Neural-network predictions for real and hypothetical materials

[ML-r2SCAN with hybrid band edges] a-Tm0.9La0.1O1.5 deposited on GaN (remark: a learned potential made the glass; this method failed a lab check; 4f levels left out): conduction-edge offset (Tm0.9La0.1O1.5 relative to GaN) = 1.44 eV
[ML-DFT-r2SCAN] amorphous Co68Hf13Ni3B16 alloy (at.%) (remark: a learned potential made the glass): ΔE_form = -0.08 eV atom⁻¹
[ML-PBEsol+SOC] Mg2Cu4Sn3Ge6 (F-43m): bulk resistivity at room temperature = 25.0 micro-ohm cm
[ML-DFT-HSE06] SrPtSeO6(1 0 0) surface (P1), from the bulk band edges: IP = 7.57 eV
[ML-r2SCAN+rVV10 with HSE06 band edges] Ni(111) on an Al2SiO5(001) (andalusite structure) substrate: electron injection barrier = 3.72 eV
[ML-DFT-r2SCAN] Na2LaAg2OF9 (P21/c): conduction-band effective mass = 14.6 m₀
[ML-DFT-r2SCAN] Na2Li4Pt3S6O3 (C2/m) (remark: without LO-TO splitting): highest Γ-point phonon frequency = 759 cm⁻¹
[ML-r2SCAN+rVV10] Sc3AsTe3(1 0 0) surface (I4132): surface energy γ = 0.57 J m-2
[ML-r2SCAN with HSE06 band edges] BeAu contact to 6H-SiC(000-1) (remark: this method failed a lab check): electron injection barrier = 1.70 eV
[ML-HSE06+SOC] ZnTe0.3125S0.6875/In0.5Al0.375Ga0.125P heterojunction on a (001) Al0.375Ga0.625As substrate (remark: this method failed a lab check): conduction band offset (In0.5Al0.375Ga0.125P relative to ZnS0.6875Te0.3125) = 0.09 eV
[ML-DFT-r2SCAN] KLi5Nb6O12(10-11) surface (R-3m): surface energy γ = 1.52 J m-2
[ML-DFT-HSE06] AgAl15O24 (R3): estimated band gap = 2.22 eV